| Crystal | Space group | Method | Elastic stiffness constant C11 [GPa] |
|---|---|---|---|
| TiScSe₄ | #191 | ML-r²SCAN | 97 |